Machine-learning estimates for materials that may not exist:

| Crystal | Symmetry | Case | Method | Remark | Result |
|---|---|---|---|---|---|
| KTa0.75Nb0.25O3/Y0.5Bi0.5ScO3 heterojunction on Y0.5Bi0.5ScO3(001) | - | - | an ML model of a dielectric-dependent hybrid + spin-orbit coupling | this method failed a lab check | electron barrier from the first layer into the second 1.61 eV |
| Er2RhSi | P21/m | - | ML-DFT-r2SCAN | 4f levels left out | estimated band gap 0.00 eV |
| Ba0.5Sr0.5HfO3/Ba0.5Pb0.5SnO3 heterojunction on La0.5Bi0.5In0.5Y0.5O3(001) | - | - | an ML model of a dielectric-dependent hybrid + spin-orbit coupling | this method failed a lab check | electron barrier from the first layer into the second -2.69 eV |
| Sr4Mn3O10 | Cmce | Sr migration by the vacancy mechanism, charge: 2, path: the easiest | ML-HSE06 on a learned potential's paths | - | migration barrier 1.80 eV |
| hexagonal SiSeS | #187 | N(Se) center, growth conditions giving the lowest defect formation energy | ML-r2SCAN+rVV10 with HSE06 band edges | further charges may be stable | formation energy with Fermi level in mid gap 2.27 eV |
| cubic V2Si2O7 | #227 | - | ML-r2SCAN+U | without LO-TO splitting | highest zone-center phonon 911 cm-1 |
| rhombohedral Ni3S8 (nickel sulfide) | #148 | (10-10) slab | ML-RPBE | - | adsorption energy of H by RPBE -0.04 eV |
| monoclinic Fe2SnP (iron tin phosphide) | #14 | (011) slab | ML-r2SCAN+rVV10 | - | surface energy 1.32 J/m2 |
| Ba0.5Sr0.5Sn0.25Ge0.75O3/KNbO3 on KNbO3(001) | - | - | an ML model of a dielectric-dependent hybrid + spin-orbit coupling | this method failed a lab check | electron barrier from the first layer into the second 0.77 eV |
| NaAcTe2 | R-3m | - | ML-r2SCAN and r2SCAN+rVV10 | - | electronic permittivity 5.98 |
| bcc germanium | - | dilute Ti dopant | ML-DFT-r2SCAN | - | heat of solution from its element 0.01 eV |
| tetragonal intermetallic Ca4GaPd3 | #123 | - | ML-DFT-r2SCAN | - | bulk modulus 53 GPa |
| C(100) [Fd-3m]/CdP2(010) [Pna21] interface | - | - | ML-r2SCAN+rVV10 | this method failed a lab check | work of separation 2.33 J/m² |
| non-crystalline Nb56Si21N23 (at.%, 2.787 g/cc) | - | - | ML-r2SCAN+rVV10 | a learned potential made the glass | Young's modulus 243 GPa |
| non-crystalline Mo50Pd4N46 (at.%) | - | - | ML-DFT-r2SCAN | a learned potential made the glass | formation energy -0.23 eV/atom |
| non-crystalline (La2O3)0.739(MgO)0.261 | - | - | ML-r2SCAN+rVV10 | a learned potential made the glass | density 5.95 g/cm³ |
| non-crystalline Al0.49La0.29Hf0.13Si0.09O0.856N0.503 | - | - | ML-r2SCAN+rVV10 | a learned potential made the glass | formation energy -2.67 eV/atom |
| monoclinic Cu4SrO2(SO4)2 | #12 | - | ML-DFT-r2SCAN | - | formation energy -1.40 eV/atom |
| davidlloydite (Zn3(AsO4)2·4H2O) | - | - | ML-DFT-r2SCAN | - | formation energy -1.31 eV/atom |
| In0.4375Ga0.5625Sb/InAs heterojunction on GaSb(001) | - | - | ML-HSE06 + spin-orbit coupling | this method failed a lab check | hole barrier from the first layer into the second 0.73 eV |
| CaAlNi7Ag2Pt5 | P4mm | - | ML-DFT-r2SCAN | - | plasma frequency 4.19 eV |
| rhombohedral ordered Mg0.5Zn0.5S | #160 | - | ML-DFT-r2SCAN | - | electronic permittivity 4.56 |
| tetragonal Hg2PbSiP4 | #82 | - | ML-DFT-r2SCAN | - | estimated band gap 0.00 eV |
| monoclinic Pu2Fe4Ni5Ge2 (plutonium iron nickel germanide) | #15 | (100) slab | ML-DFT-r2SCAN | - | adsorption energy of O by r2SCAN -1.72 eV |